Predictions of a model fitted to DFT (not first-principles results)

rhombohedral Sr2ZrTeO6 (R3m) by ML-DFT (r2SCAN) => cohesive energy of the solid 5.56 eV per atom
orthorhombic Pt5Ge (Cmmm) by ML-DFT (r2SCAN) => Debye temperature from the mean phonon frequency 220 K